These calculated values have been blurred a little, so none is exact

{"compound": "cassiterite (SnO2)", "system": "C dopant on an O site", "method": "approximate HSE06", "remark": "C_O(+6) may not be converged; C_O(+4) may not be converged; the host may rearrange around C_O(+4); the host may rearrange around C_O(+6)", "transition level above valence band (+6/+4) [eV]": 0.84}
{"compound": "zinc-blende GaP", "space_group": "F-43m", "system": "N dopant on a P site next to a N dopant on a P site", "method": "approximate HSE06", "binding energy (positive if they attract) (between neutral defects) [eV]": 0.05}
{"compound": "alpha-quartz SiO2", "space_group": "P3221", "system": "Mg on Si's site next to N on O's site", "method": "approximate HSE06", "remark": "Mg_Si–N_O can rearrange into a lower defect; the host may rearrange around Mg_Si(0)", "binding energy (positive if they attract) (between neutral defects) [eV]": 2.44}
{"compound": "β-Ga2O3", "space_group": "C2/m", "system": "Zn on Ga's site", "method": "approximate HSE06", "transition level below conduction band (+1/0) [eV]": 3.95}
{"compound": "4H-SiC", "space_group": "P63mc", "system": "Ga on Si's site next to Ti on Si's site", "method": "approximate HSE06", "transition level below conduction band (0/-1) [eV]": 2.52}
{"compound": "theta-Al2O3", "system": "Si dopant on an Al site next to an Al vacancy", "method": "approximate HSE06", "remark": "the host may rearrange around Si_Al–v_Al(-1)", "binding energy (positive if they attract) (Si_Al(+1) + v_Al(-2) → Si_Al–v_Al(-1)) [eV]": 0.99}
{"compound": "B4 ZnO", "system": "F dopant on an O site next to a F dopant on an O site", "method": "approximate HSE06", "binding energy (positive if they attract) (between neutral defects) [eV]": -0.19}
{"compound": "bixbyite Y2O3", "system": "Ge_i diffusion, q=0", "method": "approximate HSE06", "migration barrier (in all three dimensions) [eV]": 1.3}